Surrogate-model predictions for materials that may not exist

When K2Ti4O9 (C2/m) is calculated with ML-r2SCAN, the incompressibility is 88 GPa.
When Sr3Si4 (#136) is calculated with ML-HSE06, the estimated electronic band gap is 0.00 eV.
When SrCaRe12Si4Ge4 (Imma) is calculated with ML-r2SCAN, the E_form is -0.23 eV atom⁻¹.
When Ca(111) on wurtzite-type ZnO(10−10) is calculated with ML-r2SCAN+rVV10 (remark: this method failed a lab check), the reversible work per unit area to separate the interface into two free surfaces is 2.00 J/m^2.
When the Y2ZnS4 thiospinel(110) surface (from the bulk band edges) is calculated with ML-HSE06, the ionization potential (IP) is 6.37 eV.
When Tb4GaSbS9 (#41) (at T = 300 K) is calculated with ML-r2SCAN, the κ_L (isotopically pure) is 1.07 W/mK.
We ran ML-r2SCAN on a-Al0.87Hf0.13O0.799N0.511 (remark: a learned potential made the glass) and found that its zero-frequency dielectric constant is 11.0.
When the (11-1) face of CeSbO(AsO4) (#12) (from the bulk band edges) is calculated with ML-r2SCAN, the ionization potential (IP) is 5.43 eV.
When a-(SiO2)0.647(Y2O3)0.176(MgO)0.176 is calculated with ML-HSE06 (remark: a learned potential made the glass), the estimated band gap including tail states is 5.70 eV.
We ran ML-r2SCAN on the Ta3Sb–GaN(10-10) interface and found that its specific interfacial energy is 1.14 J/m^2.
When Nb3In on β-Ga2O3(100) is calculated with ML-r2SCAN, the specific interfacial energy is -0.17 J/m^2.
When the (101) surface of AlBi2O4I (P4/mmm) is calculated with ML-r2SCAN, the ionization potential (IP) is 5.66 eV.
We ran ML-r2SCAN on V3Zn3Sn4 (#160) and found that its E_form is -0.02 eV atom⁻¹.
When a Li-on-Ca substitution in Sr2CaBi2 (#36) (at the chemical potential limit most favorable to the defect) is calculated with ML-r2SCAN+rVV10 with HSE06 band edges (remark: further charges may be stable), the formation energy ΔE_f with the Fermi level at the center of the bandgap is 0.53 eV.
We ran ML-r2SCAN+rVV10 on Nb2GaC (P63/mmc) and found that its estimated electronic band gap is 0.00 eV.
We ran ML-r2SCAN on Tl3Sc2NpS6 (#12) and found that its estimated electronic band gap is 0.90 eV.